Estimates, from a fitted model

ML-estimated fundamental gap [eV]:
As2Cd0.85Mg0.15Ge, 0.83
SnGe2S6, 3.03
AlP0.7Sb0.3, 1.86
Fe2NiC4N4, 2.12
Cs2VAg2SbS6, 1.48
manganese cadmium tin arsenide Mn0.04Cd0.96SnAs2, 0.30
Cs0.96Ag0.04PbCO3F, 3.95
Tb(BiSe2)3, 0.45
Cu2Te6P2Au2, 0.52
sodium manganese chloride NaMn2Cl5, 4.96
Na2Eu3Si3O10, 2.81
EuGeO4Zn, 2.91
AgYS2, 2.59
ErP2InO8, 5.20
cesium iron selenide Cs3FeSe3, 1.68
Ga1.9Al0.1O3, 5.06
Ge0.5Sn0.5S, 1.37
Nd0.15La2.85AgGeSe7, 1.95
H2Na12S15Si4, 3.76
potassium manganese hydride K2MnH9, 3.54
Y0.192La0.768FeO3, 2.17
indium silver mercury selenide InAgHg2Se4 (#121), 0.40
barium silver germanide Ba2AgGe3, 0.33
Ba2As0.99Bi1.01Se5, 1.20
CoMg3(GeO4)2, 3.81
rubidium lithium lead oxide RbLi3PbO4 (#2), 2.67
Ga1.97Cu0.03O3, 4.75
As3Cr2RbS10, 1.42
Tb4InSbSe9, 1.47
CeSb0.96Bi0.04Se2O, 0.55
yttrium terbium iron oxide Y0.25Tb0.75FeO3, 1.96
Rb2SnBr1.57Cl4.43, 3.66